Properties predicted by machine learning for possibly hypothetical materials (not calculations):

ML-r²SCAN run on Nd2Te3O12 in P-3m1 finished: mh* = 5.2 m_e
ML-r²SCAN run on CuSc6Sb2 in P-62m finished: formation energy per atom = -0.64 eV/atom
ML-r²SCAN run on RbTaO5AsCl in P4/nmm (remark: without LO-TO splitting) finished: highest-frequency Γ mode without LO–TO splitting = 1029 cm⁻¹
ML-r2SCAN+rVV10 run on indium silicon gallium hafnium oxide glass (Si/(In+Si+Ga+Hf) = 0.14, Ga/(In+Si+Ga+Hf) = 0.05, Hf/(In+Si+Ga+Hf) = 0.04) (remark: a learned potential made the glass) finished: mass density (ρ) = 6.34 g cm⁻³
ML-r²SCAN run on Rh3Os/Al2O3 (remark: a learned potential made the glass) finished: unrelaxed work of separation = 1.38 J m-2
an ML model of the study of a defect (r2SCAN, against HSE06's band edges, with one trapped carrier's self-interaction removed) run on Si7GeO16 in Immm, aluminum on the germanium site (Al(Ge)) (remark: further charges may be stable) finished: mid-gap defect formation energy in the most favourable chemical-potential limit = -0.96 eV
ML-r²SCAN run on Rh3Te2/CdSe(10-10) interface finished: interface energy = 0.52 J m-2
ML-r2SCAN+rVV10 run on P21/c GeS2(001) on Pnma LaYO3(100) (remark: this method failed a lab check) finished: separation work = 0.45 J m-2